Predictions of a model fitted to DFT for materials that may not exist (not calculations):

Within ML-r2SCAN+rVV10, a film of chromium (110) on K-ended potassium magnesium fluoride (001) (remark: this method failed a lab check) is found to have a work of separation of 0.29 J/m².
Zn2MnF6 (P-31m) (at 300 K) was studied in ML-r2SCAN meta-GGA, where its isotopically pure lattice thermal conductivity equals 5.1 W/(m K).
Sr₈PtSi₂O₁₄ (C2) was studied in ML-r2SCAN meta-GGA, where its energy of formation equals -2.92 eV/atom.
Within ML-r2SCAN+U, SrCaIn₂Ga₂O₈ (Cmcm) is found to have a hole mass of 2.88 m_e.
CdSe₂Br (2L) was studied in ML-r2SCAN+rVV10 (remark: this method failed a lab check), where its work of separation equals 0.263 J/m².
Within ML-r2SCAN meta-GGA, Cd2In2O5 (Ima2) is found to have an energy of formation of -1.47 eV/atom.
a-LaSiAlOxNy (La:Si:Al = 52:33:15, O:N = 69:31) was studied in an ML model of a learned potential, where its density equals 4.95 g/cm³.
amorphous B76Si16La8 oxide was studied in ML-r2SCAN meta-GGA (remark: a learned potential made the glass), where its static dielectric constant equals 4.98.
Within ML-r2SCAN meta-GGA, BaSrSc₄Te₄S₄ (P2/m) (remark: without LO-TO splitting) is found to have a top optical phonon of 334 cm-1.
Within ML-r2SCAN+rVV10 with HSE06 band edges, a film of titanium aluminide (101) on yttrium orthosilicate (1̄11) is found to have an electron barrier of 2.18 eV.
Li2CaYSbAs (P21/m) was studied in ML-r2SCAN, quasi-harmonic to first order, where its mean linear thermal expansion at 300 K by r2SCAN equals 17.0 10⁻⁶/K.
gallium phosphide (001) with a vanadium monoboride overlayer was studied in ML-r2SCAN meta-GGA, where its interface energy equals 1.83 J/m².
Within ML-r2SCAN on a learned potential's paths, interstitial nickel (Niᵢ) diffusion in NiInO₂ (R3̄m) (ion charge: 1, path: the easiest) is found to have a migration barrier of 0.77 eV.
Within ML-r2SCAN meta-GGA, Zr₂Cu₄AlSi₃ (P4̄m2) is found to have a bulk modulus of 150 GPa.
Ca on Ag's site in SrCaAg2P2 (P-3m1) was studied in ML-r2SCAN with HSE06 band edges (remark: further charges may be stable), where its transition level above valence band (0/-1) equals 0.62 eV.
amorphous Se92Sr8 oxide was studied in an ML model of a learned potential, where its density equals 3.77 g/cm³.